Neural-network predictions

When Pd6InMnZr2 (R-3m) is calculated with ML-r²SCAN, the shear modulus μ is 41.7 GPa. When the junction between HgxZn1−xS (x = 0.5625) and Zn0.8125Mg0.1875S0.5Se0.5, strained to AlAs0.4375P0.5625 (001) is calculated with ML-HSE06 + SOC (remark: this method failed a lab check), the conduction band offset Ec(Zn0.8125Mg0.1875S0.5Se0.5) − Ec(Hg0.5625Zn0.4375S) is 1.32 eV. When Fddd TiSi2(111) on Fm-3m Ba2MgWO6(110) is calculated with ML-r2SCAN+rVV10 (remark: this method failed a lab check), the work of separation W_sep is 1.09 J m⁻². We ran ML-r²SCAN on Co2Sc6Te (Immm) and found that its predicted electronic band gap is 0.00 eV. When a dilute Ta solute in Nb (Im-3m) is calculated with ML-r²SCAN, the solution energy E_sol (elemental solute reference) is -0.01 eV. When the (0001) surface of P4Se3 (R3m) (from the bulk band edges) is calculated with ML-HSE06, the E_vac − E_VBM is 6.00 eV. We ran ML-r²SCAN on Ni3Ga27Ca13Sr2 (P63/mmc) and found that its Drude plasma energy ħΩ_p is 2.44 eV. We ran ML-r2SCAN+rVV10 on the NiSi2(110)/antimonene monolayer junction and found that its ideal work of separation (unrelaxed) is 0.64 J m⁻².